Crystal  Space group  Functional  Spin polarisation of current [%]
BaMg4Mn3Pt12Pb2  P4/mmm  ML-DFT-r2SCAN  19
CsHfCrN3  No. 63  ML-r²SCAN+rVV10  73
Y10MnCuSn3Sb2Te8  No. 6  ML-r²SCAN+rVV10  -8
Ti5ScFe4  No. 123  ML-DFT-r2SCAN  24
Pt6MoCr5  No. 12  ML-DFT-r2SCAN  4
Zr2PRu4S2  No. 225  ML-DFT-r2SCAN  16
SrLaMnO4  I4mm  ML-r²SCAN+U  99
Gd3Co2  No. 12  ML-DFT-r2SCAN  3
Fe3TiRu4  No. 47  ML-DFT-r2SCAN  10
Ba2HfZn3Co9Ag2  No. 123  ML-DFT-r2SCAN  51
Ba8RhIr2Zn  No. 10  ML-DFT-r2SCAN  -3
V2NiGe3Pd42  No. 139  ML-DFT-r2SCAN  5
Ti2PdNiGa2  No. 187  ML-DFT-r2SCAN  -6
BaNi2P  No. 166  ML-DFT-r2SCAN  5
Nb2Co12P7  No. 187  ML-DFT-r2SCAN  47
Ir4CuGe  No. 12  ML-DFT-r2SCAN  12